Surrogate-model predictions

Q: What does ML-predicted HSE06 give for interstitial P beside a vacant Ga site in cubic GaP?
A: The binding energy of the 0 complex is 3 eV.

Task: estimate the ML-predicted HSE06 result for a single K interstitial paired with Cu at an interstitial site at nearest-neighbour distance in ZB InP.
Answer: binding energy at E_F = mid-gap -0.19 eV

Task: estimate the surrogate HSE06 result for the Ag_Hf-B_Hf complex in monoclinic HfO2 (remark: shallow levels aren't counted).
Answer: position of the +1/0 level above the VBM 0.65 eV

Task: estimate the surrogate r2SCAN result for Mo migration by the vacancy mechanism in SiC in F-43m (3C, on C's site, paired with a vacancy of C, charge 0).
Answer: migration barrier 5.47 eV

Task: estimate the surrogate HSE06 result for interstitially diffusing Hf carrying total charge 0 in CaF2 (fluorite-type).
Answer: kinetic barrier to long-range diffusion 1.37 eV

Q: What does estimated HSE06 give for the Cd_W-N_Se complex in 2H-WSe2 in P63/mmc?
A: The pair binding energy for a Fermi level at mid-gap is -0.05 eV.

Q: What does ML-estimated HSE06 give for a single N interstitial paired with one S atom in place of a host O atom at nearest-neighbour distance in alpha-Al2O3 in R-3c?
A: The pair binding energy for a Fermi level at the valence band's top is -1.23 eV.

Q: What does ML-predicted HSE06 give for C at a site normally held by B in the first coordination shell of the Na_B substitutional defect in cubic BN?
A: The binding energy of the pair in charge state 0 is 1.55 eV.

Task: estimate the ML-HSE06 result for Cd on In's site next to Zn on In's site in cubic In2O3 (remark: shallow levels aren't counted).
Answer: 0/-1 level relative to the VBM 1.37 eV

Task: estimate the ML-estimated HSE06 result for a F_O substitution paired with Ge substituting for Sn in litharge-type SnO.
Answer: binding energy (positive if they attract) (between neutral defects) 0 eV

Task: estimate the ML-estimated HSE06 result for an In atom occupying a C site next to N substituting for C in cubic diamond (C) (remark: shallow levels aren't counted).
Answer: energy of the +1/0 transition above the valence band top 0.41 eV

Q: What does ML-predicted HSE06 give for the Si-on-Ce substitution and interstitial H on neighbouring sites in ceria (CeO2) in Fm-3m?
A: The binding energy (positive if they attract) (between neutral defects) is 1.07 eV.

Task: estimate the ML-r2SCAN result for diffusing P interstitials [+3] in HfZrO4 in Pc (ordered ferroelectric).
Answer: diffusion barrier 1.41 eV

Q: What does surrogate HSE06 give for Y on Si's site next to Zn on Si's site in HfSiO4 in I41/amd?
A: The pair binding energy for a Fermi level at the valence band's top is 0.11 eV.

Task: estimate the ML-HSE06 result for the nearest-neighbour configuration of the Cu_i defect and interstitial Na in diamond cubic Si in Fd-3m.
Answer: charge-neutral pair binding energy 0.37 eV

Q: What does ML-estimated HSE06 give for a complex of an Al_Ge substitution and a Ni atom at an interstitial site in rutile GeO2 (remark: shallow levels aren't counted)?
A: The transition level above valence band (+1/0) is 2.33 eV.